# Surrogate-model predictions for materials that may not exist (not simulated directly)

Crystal  Theory  Remark  Young's modulus [GPa]
amorphous Al48In46Si6 oxide  ML-r2SCAN+rVV10  a learned potential made the glass  120
amorphous Ni58Nb21Fe21  ML-r²SCAN  a learned potential made the glass; the modulus is about 15% above a fully relaxed glass's  138